compound & symmetry & theory & stiffness matrix element C$_{44}$ [GPa] \\
\hline
LaPdAg & Imm2, No. 44 & ML-r²SCAN & 20 \\
Ca6VSbN & Amm2 & ML-r²SCAN & 24 \\
NiRhPdAl & F$\bar{4}$3m, No. 216 & ML-r²SCAN & 108 \\
Sc4Ni2Si5 & P2/m & ML-r²SCAN & 81 \\
Mg$_{3}$Zr$_{2}$Ti$_{2}$ & P$\bar{3}$, No. 147 & ML-r²SCAN & 35 \\
Mg$_{6}$CuNi$_{2}$GeRuO$_{14}$ & C2/c, No. 15 & ML-r2SCAN+U & 81 \\
FrPaO$_{3}$ & Pm$\bar{3}$m, No. 221 & ML-r²SCAN & 59 \\
LaY$_{3}$NbNi$_{8}$Pd$_{2}$ & Imma, No. 74 & ML-r²SCAN & 47 \\
HfNSn$_{3}$ & P6$_{3}$/mmc, No. 194 & ML-r²SCAN & 18 \\
Nb7CrNi4N2 & Fd-3m & ML-r²SCAN & 107 \\
Sr3ZrMn2InBi & P-6m2 & ML-r²SCAN & 26 \\
VC$_{3}$Ni$_{4}$ & I4/mmm, No. 139 & ML-r²SCAN & 99 \\
AgZnNi2F8 & C2/m & ML-r2SCAN+U & 27 \\
Ba2Pd2Al & Immm & ML-r²SCAN & 10 \\
Sc$_{4}$PdZn$_{2}$Mg & R$\bar{3}$m, No. 166 & ML-r²SCAN & 35 \\
Mg$_{2}$PtAu & P6$_{3}$/mmc, No. 194 & ML-r²SCAN & 34 \\